Machine-learning estimates, not calculations

{"compound": "Sr(111) on Y2Si2O7(110) (thortveitite structure)", "method": "ML-predicted r2SCAN+rVV10", "remark": "this method failed a lab check: a work of adhesion's change between two substrates", "work of separation [J/m²]": 0.81}
{"compound": "rhombohedral MgPdF₆ (0001) grown on palmierite-type Ba₃P₂O₈ (0001)", "method": "ML-predicted r2SCAN+rVV10", "work of separation [J/m²]": 0.82}
{"compound": "Ni(001) on WSi2(001) (molybdenum disilicide structure)", "method": "ML-predicted r2SCAN+rVV10", "remark": "this method has passed no lab check, and failed one on pairs that react", "work of separation [J/m²]": 4.93}
{"compound": "hexagonal NiSb (10-11) grown on η′-Cu₆Sn₅ (001)", "method": "ML-predicted r2SCAN+rVV10", "work of separation [J/m²]": 2.16}
{"compound": "hexagonal Co (0001) grown on rutile IrO₂ (110)", "method": "ML-predicted r2SCAN+rVV10", "work of separation [J/m²]": 2.72}
{"compound": "Pm-3m HoTl(110) on Pnma Ru2Si(100)", "method": "ML-predicted r2SCAN+rVV10", "work of separation [J/m²]": 3.73}
{"compound": "rhombohedral TlBiS₂ (0001) grown on cubic Cs₂PbCl₆ (111)", "method": "ML-predicted r2SCAN+rVV10", "work of separation [J/m²]": 0.21}
{"compound": "tetragonal MoO₂ (100) grown on C40 NbGe₂ (10-11)", "method": "ML-predicted r2SCAN+rVV10", "work of separation [J/m²]": 1.55}
{"compound": "cubic HoTe (100) grown on rhombohedral AlF₃ (01-12)", "method": "ML-predicted r2SCAN+rVV10", "remark": "this method failed a lab check: work of separation", "work of separation [J/m²]": 0.71}
{"compound": "orthorhombic VB (010) grown on orthorhombic Pd₃B (001)", "method": "ML-predicted r2SCAN+rVV10", "work of separation [J/m²]": 4.24}
{"compound": "orthorhombic KCuO₂ (010) grown on orthorhombic InGaN₂ (010) [wurtzite (10-10)]", "method": "ML-predicted r2SCAN+rVV10", "work of separation [J/m²]": 0.55}
{"compound": "Pm-3m LuPd(100) on Pbcn W2C(010)", "method": "ML-predicted r2SCAN+rVV10", "work of separation [J/m²]": 4.6}
{"compound": "Cmcm La3TaO7(001) on F-43m GaP(110)", "method": "ML-predicted r2SCAN+rVV10", "work of separation [J/m²]": 1.31}
{"compound": "CrB-type TaB (111) grown on fcc Cu (111)", "method": "ML-predicted r2SCAN+rVV10", "work of separation [J/m²]": 3.72}
{"compound": "rock-salt TbAs (100) grown on orthorhombic Nb₂B₃ (010)", "method": "ML-predicted r2SCAN+rVV10", "work of separation [J/m²]": 2.35}
{"compound": "I4/mcm CoSn2(101) on Cmcm Pd3Te2(021)", "method": "ML-predicted r2SCAN+rVV10", "work of separation [J/m²]": 1.92}